crystal & symmetry & theory & bare plasma frequency ωpl [eV] \\
\hline
GaOsBa & No. 12 & ML-r²SCAN & 2.69 \\